Pm-3n V3Sb(111) on Pm-3m RbHgF3(100) / ML-r²SCAN+rVV10 with HSE06 band edges (remark: this method failed a lab check) / Schottky barrier height for electrons: -0.2 eV
Cs₂S₃(110) [Cmc2₁] with an YSi₂(101̄0) [P6/mmm] overlayer / ML-r²SCAN+rVV10 with HSE06 band edges (remark: this method failed a lab check) / Schottky barrier height for electrons: 1.7 eV
Fm-3m YSe(100) on I41/a CaMoO4(001) / ML-r²SCAN+rVV10 with HSE06 band edges (remark: this method failed a lab check) / Schottky barrier height for electrons: 0.3 eV
As₂SO₆(001) [P2₁2₁2] with a RuB₂(001) [Pmmn] overlayer / ML-r²SCAN+rVV10 with HSE06 band edges (remark: this method failed a lab check) / Schottky barrier height for electrons: 2.3 eV
CdBr₂(0001) [P6₃mc] [4H polytype] with a Pt(111) [Fm3̄m] overlayer / ML-r²SCAN+rVV10 with HSE06 band edges (remark: this method failed a lab check) / Schottky barrier height for electrons: 0.9 eV
CaMoO₄(001) [I4₁/a] with an Ag(111) [Fm3̄m] overlayer / ML-r²SCAN+rVV10 with HSE06 band edges (remark: this method failed a lab check) / Schottky barrier height for electrons: 0.5 eV
ScPtSb(110) [F4̄3m] with a Ta₂B(101) [I4/mcm] overlayer, lattice match 2 / ML-r²SCAN+rVV10 with HSE06 band edges (remark: this method failed a lab check) / Schottky barrier height for electrons: 0.8 eV
HfS₂(0001) [P3̄m1] with a Hf(101̄0) [P6₃/mmc] overlayer / ML-r²SCAN+rVV10 with HSE06 band edges (remark: this method failed a lab check) / Schottky barrier height for electrons: 0.2 eV
AgAlTe₂(110) [I4̄2d] with a Nb(110) [Im3̄m] overlayer / ML-r²SCAN+rVV10 with HSE06 band edges (remark: this method failed a lab check) / Schottky barrier height for electrons: 0.7 eV
P63/mmc Ti(0001) on Fd-3m ZnGa2O4(111) / ML-r²SCAN+rVV10 with HSE06 band edges (remark: this method failed a lab check) / Schottky barrier height for electrons: -0.1 eV
BiFeO₃(112̄0) [R3c] with a CuMnAs(110) [P4/nmm] overlayer / ML-r²SCAN+rVV10 with HSE06 band edges (remark: this method failed a lab check) / Schottky barrier height for electrons: 1.0 eV
ZnV₂O₆(101̄) [C2/m] with a V₂AlC(0001) [P6₃/mmc] overlayer / ML-r²SCAN+rVV10 with HSE06 band edges (remark: this method failed a lab check) / Schottky barrier height for electrons: 0.5 eV
Sr₂TiO₄(001) [I4/mmm] with an AlTi₄N₃(0001) [P6₃/mmc] overlayer / ML-r²SCAN+rVV10 with HSE06 band edges (remark: this method failed a lab check) / Schottky barrier height for electrons: -0.1 eV
P21/m TaSe3(001) on P-1 HfZrO4(001) [baddeleyite (001)] / ML-r²SCAN+rVV10 with HSE06 band edges (remark: this method failed a lab check) / Schottky barrier height for electrons: 2.5 eV
Zn₂SnO₄(001) [Imma] [spinel (100)] with a Cu(100) [Fm3̄m] overlayer / ML-r²SCAN+rVV10 with HSE06 band edges (remark: this method failed a lab check) / Schottky barrier height for electrons: 0.3 eV
CaSnO₃(011̄2) [R3̄] with a TaSi₂(0001) [P6₄22] overlayer, lattice match 2 / ML-r²SCAN+rVV10 with HSE06 band edges (remark: this method failed a lab check) / Schottky barrier height for electrons: 0.9 eV
Cu₂ZnSnS₄(001) [I4̄] with a W(111) [Im3̄m] overlayer / ML-r²SCAN+rVV10 with HSE06 band edges (remark: this method failed a lab check) / Schottky barrier height for electrons: 0.4 eV
P63/mmc Lu(0001) on Aea2 Si2CN4(100) / ML-r²SCAN+rVV10 with HSE06 band edges (remark: this method failed a lab check) / Schottky barrier height for electrons: 2.3 eV
Cmcm ScGe(010) on Cmc21 Ag5SbS4(010) / ML-r²SCAN+rVV10 with HSE06 band edges (remark: this method failed a lab check) / Schottky barrier height for electrons: 0.5 eV
Zn₂SnO₄(001) [Imma] [spinel (100)] with a Pr(0001) [P6₃/mmc] overlayer / ML-r²SCAN+rVV10 with HSE06 band edges (remark: this method failed a lab check; 4f levels left out) / Schottky barrier height for electrons: -0.2 eV
Fm-3m Co2FeAl(100) on F-43m ThNiSn(110) / ML-r²SCAN+rVV10 with HSE06 band edges (remark: this method failed a lab check) / Schottky barrier height for electrons: -0.1 eV
ZrSe₂(0001) [P3̄m1] with a TiAlN₂(001) [P4/mmm] [rock salt (100)] overlayer / ML-r²SCAN+rVV10 with HSE06 band edges (remark: this method failed a lab check) / Schottky barrier height for electrons: 0.2 eV
BaMg₂Bi₂(0001) [P3̄m1] with a Hf(0001) [P6₃/mmc] overlayer / ML-r²SCAN+rVV10 with HSE06 band edges (remark: this method failed a lab check) / Schottky barrier height for electrons: 0.2 eV
NaBiO₃(0001) [R3̄] with a HoHg(111) [Pm3̄m] overlayer / ML-r²SCAN+rVV10 with HSE06 band edges (remark: this method failed a lab check; 4f levels left out) / Schottky barrier height for electrons: -0.7 eV